Calculated results with some random noise added

* wurtzite AlN (P63mc), Ge on Al's site next to a vacancy of N: approximate hybrid DFT (HSE06) (remark: a lower state of Ge_Al–v_N(-3) may be missing) (-2/-3) level's depth below the conduction band minimum 0.93 eV
* 4H-CSi, F interstitial paired with Cl at the C position: approximate hybrid DFT (HSE06) (+2/+1) level relative to the valence band maximum 2.57 eV
* sinoite (N2OSi2), H interstitial paired with a Si vacancy: approximate hybrid DFT (HSE06) (remark: v_Si(-3) may not be converged; v_Si can rearrange into a lower defect) binding energy of the complex (energy cost of separating the pair) for (V_{Si}-H_{i})′′ formed from V_{Si}′′′ + H_{i}^• 4.21 eV
* monoclinic ZrO2 (P21/c), Sr on Zr's site next to interstitial H: approximate hybrid DFT (HSE06) binding energy of the complex (energy cost of separating the pair) for n-type limit, EF = Ec 0.01 eV
* corundum (Al2O3), O vacancy paired with C at the O position: approximate hybrid DFT (HSE06) (remark: the host may rearrange around C_O–v_O(+8); C_O–v_O(+8) may not be converged; C_O–v_O(+6) can rearrange into a lower defect; the host may rearrange around C_O–v_O(+6); C_O–v_O(+6) may not be converged) (+8/+6) level relative to the valence band maximum 0.46 eV
* HfO4Zr (Pc), Y at the Zr position paired with Al at the Hf position, ordered alloy phase: approximate hybrid DFT (HSE06) (remark: the host may rearrange around Al_Hf–Y_Zr(0)) binding energy of the complex (energy cost of separating the pair) for (Al_{Hf}-Y_{Zr})^× formed from Al_{Hf}^× + Y_{Zr}^× 1.77 eV
* β-Ga2O3, Ga vacancy paired with Ca at the Ga position: approximate hybrid DFT (HSE06) (remark: Ca_Ga–v_Ga(0) can rearrange into a lower defect; Ca_Ga–v_Ga can rearrange into a lower defect; v_Ga(+1) can rearrange into a lower defect; the host may rearrange around v_Ga(+1); v_Ga can rearrange into a lower defect) binding energy of the complex (energy cost of separating the pair) for (Ca_{Ga}-V_{Ga})^× formed from Ca_{Ga}′ + V_{Ga}^• 1.08 eV
* fluorite-type CaF2 (Fm-3m), S_{i} diffusion, charge state +2: approximate hybrid DFT (HSE06) 3D migration energy barrier Em 0.38 eV
* wurtzite GaN (P63mc), Al on Ga's site next to S on N's site: approximate hybrid DFT (HSE06) binding energy of the complex (energy cost of separating the pair) for neutral pair from neutral constituents 0.2 eV
* zircon-type O4SiZr, Zr vacancy paired with an O vacancy: approximate hybrid DFT (HSE06) (remark: the host may rearrange around v_O–v_Zr(+3); v_O–v_Zr(+3) may not be converged; the host may rearrange around v_Zr(+1); a lower state of v_Zr(+1) may be missing) binding energy of the complex (energy cost of separating the pair) for (V_{O}-V_{Zr})^••• formed from V_{O}^•• + V_{Zr}^• 1.36 eV